{"formula": "InAlP2", "sg": "I-42d", "case": "Mg on In's site", "xc": "ML-r²SCAN with HSE06 band edges", "remark": "further charges may be stable", "transition level above valence band (0/-1) [eV]": 0.06}
{"formula": "YMo2SbO9", "sg": "C2/c", "case": "N on O's site", "xc": "ML-HSE06 hybrid DFT", "remark": "further charges may be stable", "transition level above valence band (0/-1) [eV]": 1.47}
{"formula": "AlAs (aluminium arsenide)", "sg": "F-43m, no. 216", "case": "vanadium substitutional on aluminum", "xc": "ML-r²SCAN with HSE06 band edges", "remark": "further charges may be stable", "transition level above valence band (0/-1) [eV]": 1.85}
{"formula": "LuTaO4 (lutetium orthotantalate)", "sg": "C2/c, no. 15", "case": "W(Ta)", "xc": "ML-r²SCAN with HSE06 band edges", "remark": "further charges may be stable", "transition level above valence band (0/-1) [eV]": 4.56}
{"formula": "NiZn2Si2O7", "sg": "Cmcm, no. 63", "case": "V(Zn)", "xc": "ML-HSE06 hybrid DFT", "remark": "further charges may be stable", "transition level above valence band (0/-1) [eV]": 1.08}
{"formula": "As2Se3 (diarsenic triselenide)", "sg": "P2_1/c, no. 14", "case": "C(Se)", "xc": "ML-DD-RSH-CAM", "remark": "further charges may be stable", "transition level above valence band (0/-1) [eV]": 1.27}
{"formula": "Bi6Mo2O15", "sg": "I-4m2, no. 119", "case": "Mg(Bi)", "xc": "ML-DD-RSH-CAM", "remark": "further charges may be stable", "transition level above valence band (0/-1) [eV]": 1.32}
{"formula": "MgSbS3", "sg": "R-3, no. 148", "case": "F(S)", "xc": "ML-HSE06 hybrid DFT", "remark": "further charges may be stable", "transition level above valence band (0/-1) [eV]": 0.84}
{"formula": "AcNbO4", "sg": "P2_1/c, no. 14", "case": "Fe(Nb)", "xc": "ML-HSE06 hybrid DFT", "remark": "further charges may be stable", "transition level above valence band (0/-1) [eV]": 1.34}
{"formula": "defect chalcopyrite zinc aluminum telluride", "case": "Cu(Zn)", "xc": "ML-HSE06 hybrid DFT", "remark": "further charges may be stable", "transition level above valence band (0/-1) [eV]": 0.38}
{"formula": "BiSb3O9", "sg": "P2_1/m, no. 11", "case": "N(O)", "xc": "ML-r²SCAN with HSE06 band edges", "remark": "further charges may be stable", "transition level above valence band (0/-1) [eV]": 1.70}
{"formula": "Nb2Pd3S8", "sg": "Pbam, no. 55", "case": "P(S)", "xc": "ML-r²SCAN+rVV10 with HSE06 band edges", "remark": "further charges may be stable", "transition level above valence band (0/-1) [eV]": 0.53}